Approximate values from a learned model for materials that may not exist

ML-r²SCAN predicts that the (110) surface of BaSi (space group Cmcm) has a specific surface energy of 0.58 J m-2.

ML-r²SCAN predicts that a neutral cadmium monovacancy in Rb2CdSnO4 (space group I-4) (cadmium-rich environment) has an E_f of 5.55 eV.

ML-r2SCAN+rVV10 with HSE06 band edges predicts that calcium titanate (100) (orthorhombic perovskite type) covered by cobalt(0001) has an n-type Schottky barrier height of 0.17 eV.

ML-r²SCAN predicts that the (112) facet of BaPtCr5 (space group P4/mmm) has a workfunction of 3.16 eV.

ML-r²SCAN predicts that the (110) facet of MgIrO4 (space group P2_1/c) has a specific surface energy of 1.13 J m-2.

an ML model of the study of adsorption in HSE06 (starting from r2SCAN's structures) predicts that the (0001) facet of MnNb5Zn (space group P3m1) has a hydrogen adsorption energy calculated with the HSE06 hybrid functional of -0.84 eV.

ML-HSE predicts that Sr2LuPaO6 (space group P2_1/c) has an optical permittivity ε_opt of 3.68.

an ML model of a dielectric-dependent hybrid with spin–orbit coupling predicts that the CaGe0.5Sn0.5O3/Sr0.5Pb0.5Zr0.25Ti0.75O3 heterojunction (substrate: Sr0.5Ca0.5TiO3(001)) (remark: this method failed a lab check) has a valence-band edge of CaSn0.5Ge0.5O3 above that of Sr0.5Pb0.5Zr0.25Ti0.75O3 of -1.85 eV.

ML-r2SCAN+U gives Ra3Fe2Nb6O21 (space group C2/c) a hole effective mass of 7.5 m_e.

ML-r²SCAN gives Sr3Al6Re3Ge3Au8 (space group C2/m) a G-modulus of 42.5 GPa.

ML-r²SCAN predicts that Si in the Co matrix (T = 600 K) has a free energy of grain boundary segregation of -0.29 eV.

ML-r2SCAN with hybrid band edges predicts that amorphous Mg0.7Tb0.3O1.15 on AlGaAs2 (remark: a learned potential made the glass; this method failed a lab check; 4f levels left out) has a conduction band offset (Mg0.7Tb0.3O1.15 relative to AlGaAs2) of 0.95 eV.

ML-r²SCAN gives the (311) surface of LiAl2 (space group Fd-3m) a workfunction of 3.88 eV.

ML-r²SCAN gives the nickel germanide–aluminum nitride (0001) interface an interface energy E_int of 2.17 J m-2.

ML-r2SCAN+rVV10 predicts that bilayer TiCl2 (remark: this method failed a lab check) has a separation work of 0.198 J m-2.

ML-r²SCAN predicts that Ba5Ca5Cu3Au3 (space group P4/mmm) has a Drude plasma energy ħΩ_p of 2.45 eV.

ML-r2SCAN+U predicts that NbCrGeO6 (space group P42nm) (at 300 K) has a κ_L (isotopically pure) of 14.2 W/m·K.

ML-r²SCAN predicts that Sn(TeS3)2 (space group P21/c) has a hole effective mass of 1.52 m_e.

ML-r2SCAN and r2SCAN+rVV10 gives CsPb2I5 (space group I4/mcm) an optical permittivity ε_opt of 5.57.

ML-r2SCAN, quasi-harmonic to first order gives La2In9Sn3Ru2 (space group P6/mmm) an average linear CTE at room temperature (r2SCAN) of 14.2 ×10⁻⁶ K⁻¹.

ML-r2SCAN+rVV10 gives amorphous Ta0.5Zn0.37W0.13O2.01 (remark: a learned potential made the glass) a ΔE_form of -2.55 eV/atom.

ML-r2SCAN+rVV10 predicts that the (10-1) surface of Ba4IrPd (space group C2/c) has a specific surface energy of 0.40 J m-2.

ML-r2SCAN+rVV10 gives MoSi-terminated trimolybdenum silicide (001) (A15 type) covered by cobalt aluminide (110) (remark: this method failed a lab check) a work of interfacial separation per unit area of 3.79 J m-2.

ML-r2SCAN+rVV10 gives ordered Mg0.2Hg0.8Te (space group I-4m2) a formation enthalpy of -0.32 eV/atom.